Estimated by a model fitted to DFT

Ag<sub>2</sub>F (01-11)/Sc<sub>2</sub>S<sub>3</sub> (001) stack
functional: estimated r2SCAN+rVV10
remark: this method failed a lab check: work of separation
work of separation: 1.22 J/m²

Mg (10-11)/SrV<sub>2</sub>O<sub>6</sub> (001) stack
functional: estimated r2SCAN+rVV10
remark: this method failed a lab check: work of separation
work of separation: 1.59 J/m²

Ca<sub>3</sub>SnO (100)/PbTe (110) stack
functional: estimated r2SCAN+rVV10
work of separation: 0.75 J/m²

BaZnF<sub>4</sub> (010)/Ca<sub>2</sub>PI (10-14) stack
functional: estimated r2SCAN+rVV10
work of separation: 0.72 J/m²

YPO<sub>4</sub> (100)/NaYS<sub>2</sub> (0001) stack
functional: estimated r2SCAN+rVV10
work of separation: 0.41 J/m²

Ti<sub>3</sub>Se<sub>4</sub> (10-10)/SrAg<sub>5</sub> (11-21) stack
functional: estimated r2SCAN+rVV10
work of separation: 1.16 J/m²

RuO<sub>2</sub> (101)/Sr<sub>2</sub>Ru<sub>3</sub>O<sub>10</sub> (10-1) stack
functional: estimated r2SCAN+rVV10
work of separation: 1.58 J/m²

NbSi<sub>2</sub> (10-10)/TaC (100) stack
functional: estimated r2SCAN+rVV10
work of separation: 2.48 J/m²

Ga (001)/GeSe (001) stack
functional: estimated r2SCAN+rVV10
remark: this method failed a lab check: work of separation
work of separation: 0.57 J/m²

Mo (110) in contact with Ta-terminated aluminium diboride-type TaB<sub>2</sub> (0001)
functional: estimated r2SCAN+rVV10
remark: this method has passed no lab check, and failed one on pairs that react
work of separation: 5.61 J/m²

ZrCl<sub>2</sub> (0001)/BaHfN<sub>2</sub> (001) stack
functional: estimated r2SCAN+rVV10
work of separation: 0.33 J/m²

Si (100)/hexagonal MoS<sub>2</sub> (0001) stack
functional: estimated r2SCAN+rVV10
work of separation: 0.68 J/m²